Estimates from a network trained on simulations for possibly hypothetical materials (not first-principles results):

| Compound | Space group | Theory | States at Fermi level with spin-orbit coupling [per eV per atom] |
|---|---|---|---|
| Mg5PtAg6 | Immm | ML-r2SCAN meta-GGA | 0.303 |
| La2Mn2Pb2C | C2/m | ML-r2SCAN meta-GGA | 0.262 |